Machine-learning estimates, not calculations

We ran estimated r2SCAN on diffusing Bi interstitials with charge 0 in 4H-SiC and found that its migration energy is 1.81 eV.
We ran ML-estimated HSE06 on the nearest-neighbour configuration of Ni at an interstitial site and the N interstitial in monoclinic ZrO2 (P21/c) (remark: shallow levels aren't counted) and found that its +1/0 level, VBM-referenced is 2.5 eV.
We ran ML-HSE06 on a complex of the C_Hf substitutional defect and one Ti atom in place of a host Zr atom at nearest-neighbour separation in HfZrO4 (Pc) (an ordered alloy) (remark: shallow levels aren't counted) and found that its +3/+2 charge-state transition energy above the VBM is 0.57 eV.
We ran ML-HSE06 on interstitial Cu next to interstitial Cu in monoclinic HfO2 (P21/c) and found that its stabilization energy of the pair in Cu_i(+1) + Cu_i(+2) → Cu_i–Cu_i(+3) is -0.09 eV.
We ran ML-HSE06 on a cadmium atom occupying an aluminum site paired with an aluminum interstitial in corundum (Al2O3) (remark: shallow levels aren't counted) and found that its +2/0 charge-state transition energy above the VBM is 6.39 eV.
We ran estimated r2SCAN on I(O) diffusing via V(O) in charge state +1 in β-Ga2O3 and found that its migration energy is 3.55 eV.
We ran ML-estimated r2SCAN on vacancy-mediated P diffusion in SiO2 (P3221) (α-quartz, on O's site, paired with a vacancy of O, charge -1) and found that its migration barrier is 4.78 eV.
We ran ML-estimated HSE06 on the Be_B-Fe_B pair in cubic BN and found that its binding energy when E_F lies at mid-gap is 0.08 eV.
We ran ML-predicted HSE06 on the C_i-Si_i complex in diamond cubic Si and found that its neutral-state association energy is 3.27 eV.
We ran ML-HSE06 on Hf on La's site next to Sn on La's site in hexagonal La2O3 (P-3m1) and found that its binding energy of the pair in charge state 0 is 0.34 eV.